Surrogate-model predictions

## orthorhombic NiSi(011)/orthorhombic Pt$_2$Ge$_3$(100)
surrogate r²SCAN+rVV10 results
work of separation: 2.7 J/m²

## chalcopyrite CuBS$_2$(101)/orthorhombic Sr$_3$Sn$_2$O$_7$(100)
surrogate r²SCAN+rVV10 results
work of separation: 0.83 J/m²

## perovskite Ti$_3$AlC(111)/rhombohedral PtTe(0001)
surrogate r²SCAN+rVV10 results
work of separation: 2.12 J/m²

## Pm-3m TiRe(110) on P6322 Ni3N(0001)
surrogate r²SCAN+rVV10 results
work of separation: 5.65 J/m²

## tetragonal W$_5$Si$_3$(101)/hexagonal ScB$_2$(0001)
surrogate r²SCAN+rVV10 results
work of separation: 5.08 J/m²

## orthorhombic GeSe(001)/cubic GaP(110)
surrogate r²SCAN+rVV10 results
work of separation: 0.5 J/m²

## cubic YIr$_2$(110)/zinc-blende AlSb(110)
surrogate r²SCAN+rVV10 results
remark: this method failed a lab check: work of separation
work of separation: 2.87 J/m²

## hexagonal LaZn$_5$(10$\bar{1}$0)/cubic LaSn$_3$(111)
surrogate r²SCAN+rVV10 results
work of separation: 1.76 J/m²

## MAX-phase Ti$_2$GaN(10$\bar{1}$0)/hexagonal Zr$_3$Al$_3$C$_5$(0001)
surrogate r²SCAN+rVV10 results
work of separation: 1.63 J/m²

## cubic Ge(111)/cubic ZnSe(111)B
surrogate r²SCAN+rVV10 results
work of separation: 0.95 J/m²

## Pnma Ni2Si(100) on R-3 Mo3Te4(10-11)
surrogate r²SCAN+rVV10 results
work of separation: 1.9 J/m²

## Cu(001) on Ta2Si(101) (CuAl2 structure)
surrogate r²SCAN+rVV10 results
remark: this method has passed no lab check, and failed one on pairs that react
work of separation: 3.74 J/m²

## rhombohedral MgPdF$_6$(01$\bar{1}$2)/wurtzite-derived Zn$_2$PN$_3$(100)
surrogate r²SCAN+rVV10 results
work of separation: 1 J/m²

## orthorhombic SrNbO$_3$(101)/C49 ZrSi$_2$(010)
surrogate r²SCAN+rVV10 results
work of separation: 2.56 J/m²

## tetragonal K$_2$HgO$_2$(110)/α-SnWO$_4$(010)
surrogate r²SCAN+rVV10 results
work of separation: 0.37 J/m²

## orthorhombic Hf$_3$AlN(010)/cubic GaN(110)
surrogate r²SCAN+rVV10 results
remark: this method failed a lab check: work of separation
work of separation: 3.94 J/m²